Approximate values from a learned model for materials that may not exist (not simulated directly).

compound & symmetry & system & method & remark & result \\
\hline
Al12Fe4Co3Ni3 & C2 & - & ML-r²SCAN & - & E$_f$ -0.4 eV/atom \\
intermetallic Sc$_6$Nb$_9$Ga$_{10}$ & I4/mmm, #139 & - & ML-r²SCAN & - & direction-averaged coefficient of linear thermal expansion (CLTE) at room temperature 9 ×10⁻⁶ K⁻¹ \\
C$_{18}$H$_{16}$N$_2$O$_2$Cl$_2$ & P$\bar{1}$, #2 & - & ML-HSE & - & estimated energy gap 3.8 eV \\
Pm$\bar{3}$m Ni$_3$Ge(100) on a F$\bar{4}$3m GaAs(111)B substrate & - & - & ML-r²SCAN+rVV10 with HSE06 band edges & this method failed a lab check & Schottky barrier to the conduction band 0.9 eV \\
Sr10Sc2Pt3Rh2O19 & P-1 & - & ML-r²SCAN & - & electron effective mass 3 m_e \\
Hf$_2$N$_2$Po & I4/mmm, #139 & V$_{\mathrm{N}}$ (q = 0), N-rich conditions & ML-r²SCAN & - & E$_{form}$ 3.9 eV \\
nickel vanadium carbide NiVC$_2$ & Pnma, #62 & (110) surface plane & ML-r²SCAN & - & work function 4.6 eV \\
melt-quenched amorphous Si–Al–O–N (27.9 at.% Si, 9.3 at.% Al, 49 at.% O and 13.8 at.% N) & - & - & an ML model of a learned potential & - & mass density (ρ) 2.5 g/cm3 \\
intermetallic Sr$_8$InGa$_2$ & C2/m, #12 & gallium–indium anti-site defect pair, charge: 0 & ML-r²SCAN & - & antisite pair formation energy (nearby sites) 0.1 eV \\
Ba2MnInS5 & Cmc21 & - & ML-r²SCAN+rVV10 & - & valence-band hole effective mass 3 m_e \\
(101)-oriented Y$_{14}$Ge$_4$O$_{29}$F$_5$ surface & P1, #1 & - & ML-r²SCAN & - & ionization potential (IP) 6.1 eV \\
potassium lutetium magnesium sulfide KLuMg$_6$S$_8$ & I4/mmm, #139 & - & ML-r²SCAN & - & valence-band hole effective mass 1.2 m_e \\